Estimates, from a fitted model

Columns: ML-estimated energy gap [eV]; ML-estimated enthalpy of formation from the elements [eV atom⁻¹]
EuLa₂BrO₄: 2.75 -3.5
Y₀.₉La₀.₁O₁.₄H₀.₂: 5.00 -3.6
AgPF₇: 2.61 -2.2
Al0.9Ga0.1As0.559Sb0.441: 1.58 -0.42
BaLi2SnO4: 4.31 -2.4
Ba₃In₂P₄: 1.34 -1.0
Dy₂TiRhSe₃: 0.48 -1.6
Hg₀.₈Ni₀.₂O: 1.90 -0.63
Cl₄CsIn: 4.91 -1.7
Ga₁.₅₅Al₀.₄₅Se₃: 2.48 -0.9
BaNa2ZrS4: 3.18 -1.8
KBi(Te₂O₅)₂: 3.33 -1.3
Ni₁.₈₅Ba₀.₁₅InSbSe₆: 0.81 -0.45
FeC₉O₂F₆: 2.71 -0.9
Li₂MgFe₂Te₅O₂₀: 2.63 -1.5
KFeGeO4: 2.97 -1.9